Machine-learning estimates, not calculations

At the ML-predicted r2SCAN+rVV10 level, the Ti(10-10)/Cr3C(011) interface shows a work per unit area to separate the interface into two free surfaces of 5.18 J m⁻².
According to ML-predicted r2SCAN+rVV10, the NiGe(001)/VB(111) interface has a work per unit area to separate the interface into two free surfaces of 3.28 J m⁻².
According to ML-predicted r2SCAN+rVV10, the Se(10-10)/In2Ge2O7(010) interface has a work per unit area to separate the interface into two free surfaces of 0.58 J m⁻².
At the ML-predicted r2SCAN+rVV10 level, the YAg(110)/NbB2(10-11) interface shows a work per unit area to separate the interface into two free surfaces of 2.76 J m⁻².
At the ML-predicted r2SCAN+rVV10 level, the Nb5Ge3(110)/trigonal GeO2(10-10) interface (remark: this method failed a lab check: work of separation) shows a work per unit area to separate the interface into two free surfaces of 3.37 J m⁻².
At the ML-predicted r2SCAN+rVV10 level, the TiAl(110)/Ta2B(001) interface shows a work per unit area to separate the interface into two free surfaces of 4.52 J m⁻².
At the ML-predicted r2SCAN+rVV10 level, the Cr3Si(110)/MoP(10-10) interface shows a work per unit area to separate the interface into two free surfaces of 4.34 J m⁻².
According to ML-predicted r2SCAN+rVV10, the B13C2(01-12)/Ge2ON2(110) interface (remark: this method failed a lab check: work of separation) has a work per unit area to separate the interface into two free surfaces of 3.91 J m⁻².
At the ML-predicted r2SCAN+rVV10 level, the RbH(110)/K3Bi(10-10) interface shows a work per unit area to separate the interface into two free surfaces of 0.34 J m⁻².
At the ML-predicted r2SCAN+rVV10 level, the NdCd(100)/PbI2(0001) interface (remark: this method failed a lab check: work of separation) shows a work per unit area to separate the interface into two free surfaces of 1.08 J m⁻².
According to ML-predicted r2SCAN+rVV10, the TlI(001)/KTaO3(110) interface has a work per unit area to separate the interface into two free surfaces of 0.56 J m⁻².
According to ML-predicted r2SCAN+rVV10, the AlSb(111)A/TlInTe2(100) interface has a work per unit area to separate the interface into two free surfaces of 0.5 J m⁻².